Estimates, from a fitted model

For each compound: ML-estimated modulus of elasticity [GPa]; ML-estimated θ_D [K]
Ge0.8Si0.2C1.017B0.015 | 347 740
Cr0.14Ti0.86 | 114 363
Dy3Cr4CoGe4 | 150 338
Nb0.6Fe0.4 | 222 396
CePt3 | 141 225
Nb0.33Fe0.088Mn0.132Ge0.45 | 237 430
Pd5Ru | 186 315
Ti0.54Ta0.38V0.056Cr0.024Si | 283 491
niobium difluoride | 80 333
ErNb2Ni | 104 238
Al0.275Ni0.825Ti3C1.8 | 259 593
Cr4C7 | 265 724
Zr2Nb3Ge2N3 | 293 465
Ba3La4Nd2Tm4O18 | 155 373
La6AlNb6Si3C4 | 146 324
Si2Cl | 47.0 327
ditungsten nitride (P-31m) | 375 395
magnesium zirconate | 239 624
TiC0.07O0.07N0.77 | 427 819
Hf3Al2V8N8 | 306 531
La3Si2PO11 | 149 477
Ti0.08V0.92Sn0.82 | 180 390
Ta2.09Nb2.91Si3 | 314 443
W0.95Tc0.05 | 391 381